# A fitted model's guesses for materials that may not exist (not calculations)

We ran ML-r²SCAN shifted to the HSE06 gap on PrHP4O12 (space group P21/c) and found that its index of refraction at 589 nm is 1.6.

We ran ML-r²SCAN+rVV10 shifted to the HSE06 gap on tetragonal K$_2$CuI$_4$ (space group P4/mmm, tetragonal) and found that its Δn(589 nm) is 0.7.

When tetragonal Zr$_4$AlGa$_3$ (space group P4/mmm, tetragonal) is calculated with ML-DFT (r2SCAN), the bare Drude plasma energy is 5.0 eV.

We ran ML-r²SCAN+U on a neutral O vacancy defect in monoclinic KLiMnAs2O6 (space group P2_1, no. 4) and found that its vacancy-induced change in total magnetic moment is 0.00 μ_B.

When tetragonal Zn$_2$SnGeP$_4$ (space group I$\bar{4}$, tetragonal) is calculated with ML-DFT (r2SCAN), the average LO phonon energy is 41 meV.

We ran ML-DFT (r2SCAN) on Ba2IrInC (space group P3) and found that its lowest principal unscreened plasma frequency is 2.0 eV.

We ran ML-r²SCAN+rVV10 shifted to the HSE06 gap on orthorhombic CsRb$_3$Sn$_8$Br$_4$Cl$_{16}$ (space group Cmc2$_1$, orthorhombic) and found that its photon energy at which the direct absorption coefficient reaches 10 μm⁻¹ is 3.6 eV.

When SrLaAl4 (space group F-43m) is calculated with ML-DFT (r2SCAN), the R(450 nm) is 59 %.